Machine-learning estimates for known or invented materials (not simulated directly).

compound	space group	method	hole mass [mₑ]
orthorhombic Au2K4SbAs	#38	ML-r²SCAN+rVV10	1.79
Ba3NpO6	C2/m	ML-r²SCAN	17.3